Surrogate-model predictions for real and hypothetical materials (not simulated directly).

Y16PtZr3Ti12O48 [R3m] by ML-HSE06 -> predicted bandgap energy 1.7 eV
Li11SiAs5 [P21, No. 4] by ML-HSE06 -> predicted bandgap energy 1.5 eV
lithium tetraselenophosphate [Pmn21, No. 31] by ML-GW (G0W0@r²SCAN) -> predicted bandgap energy 3.7 eV
Th(CAg2)2 [R-3, No. 148] by ML-DD-r²SCANH with spin-orbit coupling -> predicted bandgap energy 0.6 eV
C8H7IO2Ru [P-1, No. 2] by ML-HSE06 -> predicted bandgap energy 3.5 eV
Y4SiTe2S [P2/m, No. 10] by ML-HSE06 -> predicted bandgap energy 0.0 eV
LiCuS [F-43m] by ML-DD-r²SCANH with spin-orbit coupling -> predicted bandgap energy 2.5 eV
CsRbZnCl4 [P21/m] by ML-HSE06 -> predicted bandgap energy 6.0 eV
Mg2GaSbO6 [R3] by ML-HSE06 -> predicted bandgap energy 4.6 eV
Sr3CrO5 [I4/mcm] by ML-HSE06 -> predicted bandgap energy 3.4 eV
ordered BeZn1.5CdHg0.5Te4 [Cm, No. 8] by ML-G0W0 with spin-orbit coupling -> predicted bandgap energy 2.0 eV
Ba2BiSb3Te8 [P21/m, No. 11] by ML-HSE06 -> predicted bandgap energy 0.9 eV
CsScBeF6 [P21/m, No. 11] by ML-HSE06 -> predicted bandgap energy 9.1 eV
KCaPSe4 [P-1, No. 2] by ML-HSE06 -> predicted bandgap energy 2.5 eV
Sr2PN3 [Cc, No. 9] by ML-HSE06 -> predicted bandgap energy 3.5 eV
Ti5Ag3H2Ru5O30 [P1, No. 1] by ML-HSE06 -> predicted bandgap energy 0.5 eV
Sr2Cu2CoO7 [P1, No. 1] by ML-HSE06 -> predicted bandgap energy 0.1 eV
Zn2Ge3O8 [C2/m, No. 12] by ML-HSE06 -> predicted bandgap energy 4.2 eV
Ba8Ni6O19(O2) [P1, No. 1] by ML-HSE06 -> predicted bandgap energy 2.4 eV
CsLiThS3 [Cmcm, No. 63] by ML-HSE06+D3 -> predicted bandgap energy 3.8 eV
CaCuSi4O10 [P4/ncc] by ML-HSE06 -> predicted bandgap energy 4.7 eV
Ti5Zn4Ga [P4/mmm, No. 123] by ML-HSE06 -> predicted bandgap energy 0.0 eV
NH4SmI4 [P1, No. 1] by ML-DD-RSH-CAM with spin-orbit coupling (remark: 4f levels left out) -> predicted bandgap energy 4.7 eV
Li2Hf2IrPtAlSn [Cc, No. 9] by ML-HSE06 -> predicted bandgap energy 1.8 eV